Estimates, from a fitted model

Columns: ML-estimated band gap [electronvolts]; ML-estimated total thermal conductivity [W/(m K)]; ML-estimated highest zone-centre phonon frequency [cm-1]
Eu₂Se₀.₀₄S₀.₉₆O₂ | 2.15 3.2 420
Li₅BiS₄ | 1.92 1.3 420
Rb2Se0.2Te0.8Cl6 | 2.48 0.55 310
Cs₆Pd₃Pb₂Br₁₈Cl₈ | 1.42 0.44 320
Ge₂Sb₁.₉Ga₀.₁Te₅ | 0.51 0.57 180
Y₀.₂₃Rh₀.₇₇N (P6₃mc) | 0.76 17 670
Dy₃InS₆ | 2.07 1.3 350
Al₀.₀₄TlIn₀.₉₆Se₂ (I4/mcm) | 1.31 0.50 280
Zn₀.₃₆Hg₀.₆₄Se | 0.60 0.9 220
EuHfO₃ | 2.25 4.4 620
Te₁.₁₀₈Fe₁.₂₂₂Sb₀.₉₉B₀.₀₁ | 0.21 3.0 300
Rb₂LiDyCl₆ | 7.09 0.77 290
Ca0.97Ba0.03F2 | 11.28 7.2 350
Ce(SnP)₃ | 0.49 2.2 290
TiIrS | 0.61 6.5 410
ZnTe₀.₉₈S₀.₀₂ (F-43m) | 2.23 8 220
Cs₂SnI₀.₃Br₅.₇ | 2.64 0.48 220
MgGa₄FeS₈ (P-4) | 2.35 2.2 410
Bi₀.₈SeSb₀.₂I | 1.35 0.58 200
K₂EuGeS₅ | 1.99 1.3 430
TaLiS₃ | 1.15 1.5 440
Lu(AsS2)2 | 1.91 1.5 380
Tl₀.₉Rb₀.₁Cl₃ | 3.15 0.55 340
In₆MoO₁₂ | 3.19 2.6 800